RbNi6In4 (Cmme) was studied in ML-r2SCAN+rVV10, where its bare plasma frequency ωpl equals 2.88 eV.